Estimates from a network trained on simulations for materials that may not exist (not simulated directly).

Calculations on orthorhombic Pt2Ge3(001)/cubic HoN(100) with ML-r2SCAN+rVV10 with HSE06 band edges (remark: this method failed a lab check; 4f levels left out) yield a hole barrier of 1.00 eV.